Surrogate-model predictions

## trigonal ditantalum nitride (10-10)/cubic TmAu (110) junction
ML-r2SCAN+rVV10 results
work of separation: 3.06 J/m^2

## P63/mmc Hf(0001) on P-421m BaSe3(100)
ML-r2SCAN+rVV10 results
remark: this method failed a lab check: work of separation
work of separation: 3.69 J/m^2

## cubic nickel (100)/orthorhombic zirconium digermanide (021) junction
ML-r2SCAN+rVV10 results
work of separation: 3.13 J/m^2

## Ir(001) on B-ended MgB2(10−14) (aluminium diboride structure)
ML-r2SCAN+rVV10 results
remark: this method has passed no lab check, and failed one on pairs that react
work of separation: 4.21 J/m^2